Estimates for ideal, clean interfaces

formula	theory	remark	interface separation energy [J/m²]
CrO2 (110) [P42/mnm] on top of YVO4 (100) [I41/amd]	ML-r²SCAN+rVV10	this method failed a lab check: work of separation	1.4
MnPt (001) [P4/mmm] on top of PtIn2 (111) [Fm-3m]	ML-r²SCAN+rVV10	-	2.5
Th (100) [Fm-3m] on top of GeAsSe (001) [Pnna]	ML-r²SCAN+rVV10	this method failed a lab check: work of separation	2.5
PtIn2 (111) [Fm-3m] on top of ZnTe (111)B [F-43m]	ML-r²SCAN+rVV10	this method failed a lab check: work of separation	1